V2SbF9 [C2/c] / ML-r²SCAN+U and HSE06 / electronic permittivity: 2.44
NiFe₃O₆ [P1, #1] / ML-HSE06 hybrid DFT / electronic permittivity: 7.23
Ga₆CuAg₅(010) surface [Cmmm, #65] / ML-RPBE / adsorption energy of N by RPBE: 1.09 eV
Sc₂HfMgSb₄ [Fmmm, #69] / ML-r2SCAN meta-GGA / bulk modulus: 69 GPa
BiB₃O₆ [P2₁/c, #14], antisite Bi on the B sublattice (BiB) / ML-HSE06 hybrid DFT (remark: further charges may be stable) / transition level above valence band (0/-1): 3.94 eV
amorphous Zn59Ga30Sn11 oxide / ML-r²SCAN+rVV10 (remark: a learned potential made the glass) / Young's modulus: 102 GPa
BeAl₂Te₄ [I4̄, #82] / ML-r²SCAN+rVV10 / mean electron mass: 0.40 m_e
LiAl₂PS₂ [P1̄, #2] / ML-r2SCAN meta-GGA / mean electron mass: 0.52 m_e
rhombohedral PdCoO₂(0001)/rhombohedral Ga₂O₃(0001) junction / ML-r²SCAN+rVV10 (remark: this method failed a lab check) / work of separation: 2.51 J/m²
ScSb₃Te₆ [R3̄m, #166], single Sb ↔ Sc site swap, charge: 0 / ML-r²SCAN+rVV10 / energy to exchange two nearby atoms: -0.04 eV
Zr₃Ag₁₅Ge₂Pt [P3m1, #156] / ML-r2SCAN meta-GGA / shear modulus: 32.5 GPa
AuZrTe [P2₁3, #198], single Zr ↔ Te site swap, charge: 0 / ML-r²SCAN+rVV10 / energy to exchange two nearby atoms: 2.95 eV
R-3m Ba3V2O8(01-12) on Pm-3m PrHg(110), fit 3 / ML-r²SCAN+rVV10 (remark: this method failed a lab check) / work of separation: 1.16 J/m²
C₁₀H₁₅Cl₅O₂ [P1̄, #2] / ML-r²SCAN+rVV10 / hole mass: 11.6 m_e
tantalum aluminum lanthanum silicon oxide glass (Al/(Ta+Al+La+Si) = 0.28, La/(Ta+Al+La+Si) = 0.06, Si/(Ta+Al+La+Si) = 0.03) / ML-r2SCAN meta-GGA (remark: a learned potential made the glass) / formation energy: -3.03 eV/atom
junction between β-AlGaO₃ and β-Al₀.₇₅In₀.₅Ga₀.₇₅O₃, pseudomorphic on β-Al₀.₂₅In₀.₂₅Ga₁.₅O₃(2̄01) / an ML model of a dielectric-dependent hybrid + SOC (remark: this method failed a lab check) / hole barrier from the first layer into the second: -0.39 eV
CaSnTeO₆ [C2/c, #15] / ML-r2SCAN meta-GGA / energy of formation: -1.92 eV/atom
Si₉Te₂ [I4₁/amd, #141], single Te ↔ Si site swap, charge: 0 / ML-r2SCAN meta-GGA / energy to exchange two nearby atoms: 1.63 eV
Sr₃MnRu₂O₉ [P3̄m1, #164] / ML-r²SCAN+U / shear modulus: 84 GPa
Y₂PtGe [P4/mmm, #123] / ML-r2SCAN meta-GGA / plasma frequency: 4.58 eV
PbCa(BO3)2 [R-3], (10-14) surface / ML-r²SCAN+rVV10 / surface energy: 0.96 J/m2
I4/mmm HfH2(112) on I41/amd HfSiO4(110), fit 2 / ML-r²SCAN+rVV10 with HSE06 band edges (remark: this method failed a lab check) / electron barrier: 1.83 eV
Cu₂Al₂Te₃Se [C2, #5], N atom occupying a Te lattice site (NTe) / ML-HSE06 hybrid DFT (remark: further charges may be stable) / transition level above valence band (0/-1): 0.03 eV
Hg2CrF7 [P21/c], (10-2) surface, from the bulk band edges / ML-HSE06 hybrid DFT / ionization energy: 8.78 eV